Machine-learning estimates, not calculations

P63/mmc trititanium aluminide (0001)/Fd-3m LaNi2 (111) by surrogate r2SCAN+rVV10 => W_sep 2.76 J/m2
Fm-3m aluminum (110)/Pa-3 magnesium ditelluride (100) by surrogate r2SCAN+rVV10 (remark: this method failed a lab check: work of separation) => W_sep 0.7 J/m2
Fm-3m Co2MnSi (111)/Fd-3m germanium (111) by surrogate r2SCAN+rVV10 (remark: this method failed a lab check: work of separation) => W_sep 3.56 J/m2
molybdenum (110) on top of tin monoxide (001) by surrogate r2SCAN+rVV10 (remark: this method failed a lab check: a work of adhesion's change between two substrates) => W_sep 1.73 J/m2
I4/m Zr5Te4(110) on P4/nmm CuMnAs(001) by surrogate r2SCAN+rVV10 => W_sep 1.63 J/m2
Fm-3m yttrium dodecaboride (111)/Pnma magnesium tetraboride (001) by surrogate r2SCAN+rVV10 (remark: this method failed a lab check: work of separation) => W_sep 3.93 J/m2
Fm-3m lead (100)/P63/mmc Nb2AlC (0001) by surrogate r2SCAN+rVV10 => W_sep 2.61 J/m2
Fm-3m Co2FeAl (111)/P6222 tantalum digermanide (10-10) by surrogate r2SCAN+rVV10 => W_sep 4.05 J/m2
Fm-3m scandium arsenide (100)/P63/mmc copper(II) sulfide (0001) by surrogate r2SCAN+rVV10 => W_sep 1.11 J/m2
P-31c Ti6O (0001)/R-3 barium hexafluorostannate (11-20) by surrogate r2SCAN+rVV10 (remark: this method failed a lab check: work of separation) => W_sep 3.36 J/m2
P63/mmc dysprosium (0001)/Pm-3m Pd3Sn (111) by surrogate r2SCAN+rVV10 => W_sep 3.21 J/m2
Pnnm Pd2B (110)/Immm CsS (011) by surrogate r2SCAN+rVV10 (remark: this method failed a lab check: work of separation) => W_sep 0.75 J/m2
C2/c Cu6Sn5(100) on I4/mmm La2BiO2(101) by surrogate r2SCAN+rVV10 => W_sep 1.16 J/m2
Pm-3m PdCu3 (100)/R-3m bismuth telluride (0001) by surrogate r2SCAN+rVV10 (remark: this method failed a lab check: work of separation) => W_sep 1.29 J/m2
P4/mbm Nb3B2 (111)/I4/mcm potassium azide (112) by surrogate r2SCAN+rVV10 (remark: this method failed a lab check: work of separation) => W_sep 1.14 J/m2
Pnma molybdenum digermanide (101)/Pm-3m YZn (100) by surrogate r2SCAN+rVV10 => W_sep 3.44 J/m2
P6/mmm hafnium diboride (10-11)/Fm-3m platinum (110) by surrogate r2SCAN+rVV10 => W_sep 4.91 J/m2
Pm-3m Pd3Sn (100)/R-3m sodium yttrium sulfide (0001) by surrogate r2SCAN+rVV10 (remark: this method failed a lab check: work of separation) => W_sep 0.64 J/m2
ruthenium aluminide (110) on top of tantalum pentoxide (100) by surrogate r2SCAN+rVV10 (remark: this method failed a lab check: a work of adhesion's change between two substrates) => W_sep 1.5 J/m2
vanadium (110) on top of B-terminated magnesium diboride (10−14) by surrogate r2SCAN+rVV10 (remark: this method has passed no lab check, and failed one on pairs that react) => W_sep 3.51 J/m2
Pm-3m NdCd(110) on Im-3 IrSb3(110) by surrogate r2SCAN+rVV10 (remark: this method failed a lab check: work of separation) => W_sep 2.15 J/m2
Pnnm calcium chloride (110)/P42/mnm magnesium fluoride (100) by surrogate r2SCAN+rVV10 => W_sep 0.63 J/m2
C2/m Nb6C5 (11-1)/Pbcn ditungsten carbide (010) by surrogate r2SCAN+rVV10 => W_sep 4.82 J/m2
Fm-3m lead fluoride (111)/I-42d zinc germanium phosphide (110) by surrogate r2SCAN+rVV10 => W_sep 0.68 J/m2
Pbcn FeAl3Si2(001) on P21/m ZrTe3(001) by surrogate r2SCAN+rVV10 => W_sep 0.97 J/m2
Fdd2 platinum tetrafluoride (110)/F-43m boron phosphide (111)B by surrogate r2SCAN+rVV10 => W_sep 3.75 J/m2
Pm-3m yttrium hexaboride (110)/Pna21 bismuth indate (100) by surrogate r2SCAN+rVV10 (remark: this method failed a lab check: work of separation) => W_sep 2.41 J/m2
Fd-3m silicon (110)/Pnma yttrium fluoride (010) by surrogate r2SCAN+rVV10 => W_sep 0.44 J/m2
Pm-3m PrHg (110)/Pmmn Cu3Sn (100) by surrogate r2SCAN+rVV10 => W_sep 2.01 J/m2
Fd-3m YPt2(111) on R-3m TlSbTe2(0001) by surrogate r2SCAN+rVV10 (remark: this method failed a lab check: work of separation) => W_sep 1.27 J/m2
P6/mmm yttrium disilicide (11-20)/Fm-3m lead sulfide (110) by surrogate r2SCAN+rVV10 (remark: this method failed a lab check: work of separation) => W_sep 0.71 J/m2
P6/mmm zirconium diboride (10-11)/F-43m cadmium selenide (110) by surrogate r2SCAN+rVV10 (remark: this method failed a lab check: work of separation) => W_sep 1.45 J/m2